Estimated by a model fitted to DFT

ML-HSE06 gives interstitial copper paired with interstitial vanadium in monoclinic HfO2 [P21/c] (remark: shallow levels aren't counted) a donor ionization energy (+/0) of 1.24 eV.